These calculated values have been blurred a little, so none is exact

formula	symmetry	case	method	remark	result
ferroelectric orthorhombic HfO2	-	Ti–Sr defect pair (Ti_Hf–Sr_Hf)	approximate HSE06	the host may rearrange around Sr_Hf–Ti_Hf(0)	association energy (> 0 is attractive) for Sr_Hf (q = 0) + Ti_Hf (q = 0) ⇌ (Sr_Hf–Ti_Hf) (q = 0) 0.42 eV
diamond cubic Si	-	O–C defect pair (O_i–C_i)	approximate HSE06	-	association energy (> 0 is attractive) for neutral defects 1.39 eV
HfZrO4	Pc	Si on Hf's site next to Ta on Hf's site, an ordered alloy	approximate HSE06	-	association energy (> 0 is attractive) for Si_Hf (q = +1) + Ta_Hf (q = +1) ⇌ (Si_Hf–Ta_Hf) (q = +2) 0.37 eV
4H-SiC	P6_3mc, No. 186	F–Mg defect pair (F_i–Mg_Si)	approximate HSE06	-	association energy (> 0 is attractive) for Mg_Si (q = 0) + F_i (q = +1) ⇌ (Mg_Si–F_i) (q = +1) 1.69 eV
corundum (Al2O3)	-	Cl–C defect pair (Cl_O–C_O)	approximate HSE06	C_O–Cl_O(-1) has rearranged away from the named sites	association energy (> 0 is attractive) for C_O (q = -2) + Cl_O (q = +1) ⇌ (C_O–Cl_O) (q = -1) 1.75 eV
cubic In2O3	-	Sn–Ge defect pair (Sn_In–Ge_In)	approximate HSE06	-	association energy (> 0 is attractive) for Fermi level at the conduction band minimum -0.63 eV
m-ZrO2	-	Ti–La defect pair (Ti_Zr–La_Zr)	approximate HSE06	the host may rearrange around La_Zr–Ti_Zr(+2); the host may rearrange around La_Zr(+1)	association energy (> 0 is attractive) for La_Zr (q = +1) + Ti_Zr (q = +1) ⇌ (La_Zr–Ti_Zr) (q = +2) 0.29 eV